Rough figures, taken from calculations and perturbed at random

| formula | system | theory | complex binding energy with E_F at mid-gap [eV] |
|---|---|---|---|
| crystalline InGaZnO4, with Ga and Zn ordered in rows | complex of interstitial H and one Al atom in place of a host Ga atom at nearest-neighbour separation | approximate HSE06 | 0.38 |